Estimated by a model fitted to DFT

crystal; space group; case; theory; result
α-Al2O3; -; Sn on the Al site next to a C atom at an interstitial site; ML-predicted HSE06; binding energy at E_F = mid-gap 0.5 eV
3C-SiC; -; substitutional Se on the Si site with a vacancy left by a missing Si atom as its nearest neighbour; ML-HSE06; energy lowering upon pairing, Se_Si(+1) + v_Si(-1) → Se_Si–v_Si(0) 1.84 eV
monoclinic HfO2; P21/c; nearest-neighbour configuration of one Sr atom in place of a host Hf atom and Te at a site normally held by O; ML-estimated HSE06; binding energy (positive if they attract) (Sr_Hf(-2) + Te_O(+4) → Sr_Hf–Te_O(+2)) 3.08 eV
α-quartz SiO2; -; H at an interstitial site as a nearest neighbour of a single K interstitial; ML-HSE06; association energy for H_i(-1) + K_i(-1) → H_i–K_i(-2) -0.38 eV
HfZrO4; Pc; Al substituting for Zr paired with Be in place of one Hf atom, an ordered alloy; estimated HSE06; binding energy (positive if they attract) (Al_Zr(0) + Be_Hf(+1) → Al_Zr–Be_Hf(+1)) 1.24 eV
InGaZnO4; P2/m; Na on the In site next to a K_i interstitial, an ordered alloy; ML-estimated HSE06; energy gain upon Na_In(-1) + K_i(+1) → Na_In–K_i(0) 0.83 eV
rhombohedral perovskite LaAlO3; -; silver in place of one lanthanum atom next to a Cr_i interstitial; surrogate HSE06; binding energy (positive if they attract) (Fermi level at mid-gap) 1.74 eV
MgO; Fm-3m; complex of carbon substituting for oxygen and indium replacing a magnesium atom; ML-HSE06; complex binding energy, C_O(+2) + In_Mg(+1) → C_O–In_Mg(+3) -0.58 eV
zinc-blende GaAs; F-43m; Ca on Ga's site next to a vacancy of As; ML-estimated HSE06; charge-neutral pair binding energy 2.15 eV
wurtzite AlN; P63mc; Mn in place of one Al atom beside substitutional Li on the Al sublattice; ML-predicted HSE06; Fermi-level-dependent binding energy at the valence band's top -0.01 eV
monoclinic ZrO2; P21/c; Ag_Zr substitution next to a H atom at an interstitial site; ML-HSE06; stabilization energy of the pair in Ag_Zr(-3) + H_i(+1) → Ag_Zr–H_i(-2) 1.29 eV
diamond (C); -; N_C-Mn_i pair; surrogate HSE06; defect-pair binding energy for N_C(0) + Mn_i(+1) → N_C–Mn_i(+1) 2.96 eV
wurtzite GaN; P63mc; C on N's site next to interstitial Cu; ML-estimated HSE06; binding energy (attraction positive) for C_N(-1) + Cu_i(+1) → C_N–Cu_i(0) 1.05 eV
bixbyite In2O3; -; H_i interstitial beside a Mo_In substitution; surrogate HSE06; binding energy (positive if they attract) (Mo_In(+3) + H_i(+1) → Mo_In–H_i(+4)) -0.93 eV
hexagonal La2O3; P-3m1; Nb_La substitutional defect adjacent to one Zr atom in place of a host La atom; estimated HSE06; binding energy (positive if they attract) (Nb_La(0) + Zr_La(0) → Nb_La–Zr_La(0)) 0.35 eV
CuAu-I ordered InGaAs2; P-4m2; zinc substituting for gallium beside lanthanum replacing a gallium atom, an ordered alloy; surrogate HSE06; binding energy (positive if they attract) (La_Ga(0) + Zn_Ga(-1) + h⁺ → La_Ga–Zn_Ga(0)) 0.11 eV
cubic Y2O3; Ia-3; complex of a F atom occupying an O site and a Ni_Y substitution; ML-predicted HSE06; energy gain upon F_O(0) + Ni_Y(-2) → F_O–Ni_Y(-2) 1.28 eV
2H-MoS2; P63/mmc; substitutional Ca on the Mo site and a single Se atom replacing S on neighbouring sites; surrogate HSE06; binding energy at E_F = the conduction band's bottom -0.05 eV
wurtzite ZnO; P63mc; substitutional Sr on the Zn sublattice beside substitutional P on the O sublattice; ML-estimated HSE06; binding energy (positive if they attract) (P_O(+1) + Sr_Zn(0) → P_O–Sr_Zn(+1)) 0.1 eV
silicon; -; extra Li atom between lattice sites as a nearest neighbour of Sc occupying one Si site; ML-predicted HSE06; E_B (neutral) 1.64 eV
zinc-blende ZnS; F-43m; C_S-Co_i pair; ML-HSE06; binding energy of the pair in charge state +1 1.57 eV
zinc-blende InP; -; O atom at an interstitial site beside Li at an In site; ML-HSE06; equilibrium binding energy at the valence band's top 0.97 eV
beta-Ga2O3; -; Ca on Ga's site next to Sc on Ga's site; ML-estimated HSE06; binding energy at E_F = the host's own trapped hole's level 0.15 eV
zinc-blende GaP; -; one Sr atom in place of a host Ga atom directly beside one Zn atom in place of a host Ga atom; ML-HSE06; equilibrium binding energy at mid-gap -0.28 eV